| Formula | Symmetry | Case | Functional | Surface energy [J/m2] |
|---|---|---|---|---|
| Re3Pd5 | Cmmm | (010) surface | ML-r2SCAN meta-GGA | 1.76 |
| orthorhombic MgPd₃ (010) surface | Imm2 | - | ML-r2SCAN meta-GGA | 1.54 |